A machine-learned model estimated all of the following values to approximate the stated functional; they are not calculations or measurements. Some random noise has been added.

If surrogate HSE06 is used for Sn on the Si sublattice with a vacancy left by a missing Ge atom as its nearest neighbour in SiGe, ordered as zinc blende (the real alloy is random) (remark: all defects neutral), the resulting defect-defect binding energy is 0.9 eV.
For an interstitial Al atom at an interface site in the Pt2Si (ThH2 type)/Si(111) stack (remark: an idealized interface), surrogate r2SCAN gives the minimum segregation energy (interface minus semiconductor interior, at the most favourable site) as -3.0 eV.
We consider Al(111) on B-ended HfB2(0001) (aluminium diboride structure) with 13.5 F atoms per square nanometre trapped beneath the film (remark: this method has passed no lab check, and failed one on pairs that react), for which the surrogate r2SCAN+rVV10 work of separation (relaxed separated slabs minus the joined interface, per unit area, with the impurity on its preferred side) is 2.4 J/m2.
As for substitutional Cl in the first coordination shell of interstitial Na in Si (Fd-3m), the neutral binding energy (referenced to the two isolated neutral defects, positive if pairing is favoured) with surrogate HSE06 comes out at 1.7 eV.
The bulk-to-interface segregation energy for a single Se atom replacing Si at the buried interface of V3Pt-covered Si(111) (remark: an idealized interface), according to surrogate r2SCAN, is -1.5 eV.
For the Mo(110)/A-type sesquioxide-type La2O3(0001) boundary decorated with N at a dose of 1.0e15 cm^-2 (remark: this method failed a lab check: a work of adhesion's change between two substrates), surrogate r2SCAN+rVV10 gives the relaxed film-substrate work of separation as 1.5 J/m².
The work of separation (relaxed separated slabs minus the joined interface, per unit area, with the impurity on its preferred side) obtained with surrogate r2SCAN+rVV10 for the Tl(0001)/polar orthorhombic hafnia-type HfO2(210) stack with 6.1 atoms/nm² of H between the layers (remark: this method failed a lab check: a work of adhesion's change between two substrates) is about 0.52 J/m2.
The pairing energy (isolated neutral defects minus neutral pair, positive if bound) that surrogate HSE06 assigns to a complex of the O vacancy and a vacant O site at nearest-neighbour separation in rutile TiO2 is about -0.6 eV.
In the surrogate r2SCAN description of substitutional B on the Si site at the buried interface of Ti2In5-covered Si(001) (remark: an idealized interface), the interface segregation energy is -1.0 eV.
For a defect pair in polar orthorhombic HfO2 with substitutional Bi on the O site next to a single Se atom replacing O, surrogate HSE06 gives the binding energy (energy released when two neutral defects form a neutral pair) as about 0.0 eV.
For interstitial Cr at the buried interface of Ti2AlN (MAX phase)-covered Si(001) (remark: an idealized interface), surrogate r2SCAN gives the segregation energy (best interface site versus semiconductor bulk, negative values favour pile-up) as about -2.3 eV.
[surrogate HSE06] The neutral-pair binding energy (positive when the pair is more stable than its separate neutral parts) for SiGe, ordered as zinc blende (the real alloy is random) containing the C_i defect and S at an interstitial site as nearest neighbours is 1.8 eV.
The short answer is that the surrogate HSE06 defect-pair binding energy (all species neutral, positive for attraction) for a defect pair in zinc-blende CdTe with N on the Te sublattice next to a single Ga atom replacing Cd is about 2.0 eV.
For the Ti vacancy and substitutional Na on the Ti site in adjacent positions in the anatase TiO2 lattice, the pair dissociation energy (energy needed to split the neutral pair into isolated neutral defects) expected from surrogate HSE06 is about -0.01 eV.
The impurity-modified work of separation that surrogate r2SCAN+rVV10 assigns to Mo-ended rhombohedral MoB2-type MoB2(0001) coated with Au(111), with 5.5 atoms/nm² of Al at the boundary (remark: this method has passed no lab check, and failed one on pairs that react) is 3.74 J/m².
The table lists the surrogate r2SCAN interfacial segregation energy (energy at the preferred interface site, taking the semiconductor interior as zero) for a single Fe interstitial at the interface of Ge(001) with an overlayer of ErSi (remark: an idealized interface) as about -2.41 eV.
